Calculated results with some random noise added

With approximate HSE06 hybrid DFT, we obtain for a pair made of a N-site vacancy and Mg incorporated on the Al sublattice (V_N–Mg_Al) in AlN (aluminum nitride) a pairing energy (positive = bound) for Mg_Al[-] + V_N[3+] ⇌ (Mg_Al-V_N)[2+] of 1.87 eV. Calculations on a pair made of Y incorporated on the La sublattice and Ge incorporated on the La sublattice (Y_La–Ge_La) in hexagonal lanthana with approximate HSE06 hybrid DFT yield a pairing energy (positive = bound) for Ge_La[+] + Y_La[0] ⇌ (Ge_La-Y_La)[+] of 0.51 eV. Calculations on a pair made of an O-site vacancy and Si incorporated on the Hf sublattice (V_O–Si_Hf) in o-hafnia [Pca21] with approximate HSE06 hybrid DFT yield a pairing energy (positive = bound) for Si_Hf[2-] + V_O[-] ⇌ (Si_Hf-V_O)[3-] of 1.12 eV. Calculations on Cl_i migration in garnet Y3Al5O12 (-1 charge state) with approximate HSE06 hybrid DFT (remark: In r2SCAN a form with the displaced host atom further from the guest, or the host further rearranged, lies up to 0.7 eV below the lowest compact form) yield a migration barrier along [1 -1 1] of 1.13 eV. Calculations on Ca_i migration in monoclinic zirconium dioxide (+2 charge state) with approximate r2SCAN meta-GGA yield a ΔEm for migration in the (-1 0 2) plane of 1.91 eV. With approximate HSE06 hybrid DFT, we obtain for a pair made of F in an interstitial position and Mo incorporated on the In sublattice (F_i–Mo_In) in bixbyite indium(III) oxide [Ia-3] (remark: Mo_In–F_i(+2) is lower with its parts further apart; F_i(+1) can rearrange into a lower defect; F_i can rearrange into a lower defect) a pairing energy (positive = bound) for Fermi level at the host's own trapped hole's level of -0.28 eV. With approximate HSE06 hybrid DFT, we obtain for a pair made of F in an interstitial position and Sn incorporated on the Si sublattice (F_i–Sn_Si) in alpha-quartz silicon dioxide (remark: Sn_Si–F_i can rearrange into a lower defect; F_i can rearrange into a lower defect) a pairing energy (positive = bound) for Fermi energy at the conduction band edge of -0.46 eV. Calculations on Sn on Ga's site next to a vacancy of Ga in wurtzite GaN [P63mc] with approximate HSE06 hybrid DFT yield a pairing energy (positive = bound) for Sn_Ga[+] + V_Ga[0] ⇌ (Sn_Ga-V_Ga)[+] of 0.34 eV.